However they are worded, all statements below give machine-learned estimates of the named method's results, not calculations or measurements. Some random noise has been added.

With surrogate HSE06, the binding energy of the complex (neutral pair from neutral constituents, positive if bound) for Sr_Si-Cu_Si in zinc blende Si₀.₅Ge₀.₅ (F4̄3m, ordered alloy) is about 1.3 eV.
For the binding energy for neutral defects (isolated defects minus complex) of interstitial Cl next to interstitial Ru in 2H-WSe2 (P63/mmc), surrogate HSE06 yields 1.5 eV.
The surrogate r²SCAN solute segregation energy (energy with the dopant at its preferred interface site less that with it in the semiconductor) for NiGe on Si (100) with a single Cl interstitial at the interface (remark: an idealized interface) is about -1.6 eV.
If you need the binding energy of the complex (neutral pair from neutral constituents, energy released on pairing) for a Re-on-Ga substitution neighboring the Hf interstitial in gallium phosphide (GaP), surrogate HSE06 gives 1.7 eV.
If you need the complex binding energy (neutral defects, positive = bound) for Re on In's site next to Sc on In's site in zinc-blende InP (F-43m), surrogate HSE06 gives 0.3 eV.
Surrogate r²SCAN puts the solute segregation energy (energy with the dopant at its preferred interface site less that with it in the semiconductor) for one Nb atom in an interstitial position at the junction of V<sub>3</sub>Si and Ge (100) (remark: an idealized interface) at -3.28 eV.
Note on Ge substituting for Si at the interface of Si (100) with an overlayer of a-Sc<sub>0.9</sub>Hf<sub>0.1</sub>O<sub>1.55</sub> (remark: an idealized interface; a learned potential made the glass): segregation energy (dopant energy at the best interface site minus that inside the semiconductor) with surrogate r²SCAN is about -0.19 eV.
The surrogate HSE06 value of the binding energy (positive if bound) for neutral pair from neutral constituents for Zn$_{i}$-Ge$_{Sn}$ in α-SnO (P4/nmm) is 0.54 eV.
Within the surrogate r2SCAN+rVV10 approximation, the work of separation (relaxed, with the impurity staying on whichever surface gives the lower energy) for the Al (111)/fluorite-structured SrF<sub>2</sub> (110) boundary decorated with O at 5.7 atoms per nm² (remark: this method failed a lab check: a work of adhesion's change between two substrates) takes the value 0.7 J/m².
For the interfacial work of separation of the Sn (100)/B-type pentoxide-structured Nb<sub>2</sub>O<sub>5</sub> (111) interface with H at a coverage of 0.20 ML (remark: not checked against measurements), surrogate r²SCAN yields 0.23 J/m².
With surrogate r²SCAN, the relaxed separation energy per unit area for Pb (001) deposited over 4.3 atoms/nm² of B on C40-structured TaSi<sub>2</sub> (11-21) (remark: not checked against measurements) is about 1.2 J/m².
For a P–S defect pair (P_O–S_O) in m-hafnia, the surrogate HSE06 E_bind (neutral pair from neutral constituents, energy released on pairing) is 0.8 eV.
Property: interface segregation energy (lowest-energy interface site minus semiconductor bulk site); system: one Ag atom in an interstitial position at the plane of contact between PtGe<sub>2</sub> (CaCl2 type) and Ge (111) (remark: an idealized interface); surrogate r²SCAN value: -1.7 eV.
The surrogate r²SCAN prediction for the best-site segregation energy (interface minus semiconductor interior) of an interface between Lu and Si (100) containing Au at an interstitial site (remark: an idealized interface) is -3.2 eV.
We report the surrogate r²SCAN dopant segregation energy (best interface site relative to the semiconductor interior, negative if the interface is preferred) for substitutional C at an interface site in the Ta/Ge (100) stack (remark: an idealized interface) as -1.26 eV.
The surrogate r2SCAN+rVV10 value of the impurity-modified work of separation for the Pt (111)-on-orthorhombic perovskite-structured LaInO<sub>3</sub> (001) interface carrying S at a dose of 1.0e15 cm^-2 (remark: this method failed a lab check: a work of adhesion's change between two substrates) is 0.68 J/m².
